zinc hafnium yttrium zirconium oxide glass (Hf/(Zn+Hf+Y+Zr) = 0.11, Y/(Zn+Hf+Y+Zr) = 0.07, Zr/(Zn+Hf+Y+Zr) = 0.07); ML-DFT-r2SCAN (remark: a learned potential made the glass); low-frequency dielectric constant 15.5
hafnium silicon tantalum niobium oxide glass (Si/(Hf+Si+Ta+Nb) = 0.27, Ta/(Hf+Si+Ta+Nb) = 0.19, Nb/(Hf+Si+Ta+Nb) = 0.17); ML-DFT-r2SCAN (remark: a learned potential made the glass); low-frequency dielectric constant 12.9
magnesium silicon zirconium oxide glass (Si/(Mg+Si+Zr) = 0.25, Zr/(Mg+Si+Zr) = 0.19); ML-DFT-r2SCAN (remark: a learned potential made the glass); low-frequency dielectric constant 11.1
amorphous Al39In34Ga18Sb9 oxide; ML-DFT-r2SCAN (remark: a learned potential made the glass); low-frequency dielectric constant 12.1
amorphous Sn69Si23Ga5Zn3 oxide; ML-DFT-r2SCAN (remark: a learned potential made the glass); low-frequency dielectric constant 11.8
amorphous Mo66Si17Hf17 oxynitride with 26% N; ML-DFT-r2SCAN (remark: a learned potential made the glass); low-frequency dielectric constant 15.9
amorphous Si68Zr17Ba15 oxynitride with 22% N; ML-DFT-r2SCAN (remark: a learned potential made the glass); low-frequency dielectric constant 9.2
silicon boron zirconium oxide glass (B/(Si+B+Zr) = 0.46, Zr/(Si+B+Zr) = 0.07); ML-DFT-r2SCAN (remark: a learned potential made the glass); low-frequency dielectric constant 4.20
silicon hafnium magnesium oxide glass (Hf/(Si+Hf+Mg) = 0.32, Mg/(Si+Hf+Mg) = 0.13); ML-DFT-r2SCAN (remark: a learned potential made the glass); low-frequency dielectric constant 8.1
barium hafnium zirconium oxide glass (Hf/(Ba+Hf+Zr) = 0.35, Zr/(Ba+Hf+Zr) = 0.28); ML-DFT-r2SCAN (remark: a learned potential made the glass); low-frequency dielectric constant 16.8
HfScSiON glass (23.5 at.% Hf, 12.9 at.% Sc, 4 at.% Si, 29.8 at.% O and 29.8 at.% N); ML-DFT-r2SCAN (remark: a learned potential made the glass); low-frequency dielectric constant 22.6
hafnium silicon aluminum oxide glass (Si/(Hf+Si+Al) = 0.37, Al/(Hf+Si+Al) = 0.19); ML-DFT-r2SCAN (remark: a learned potential made the glass); low-frequency dielectric constant 9.9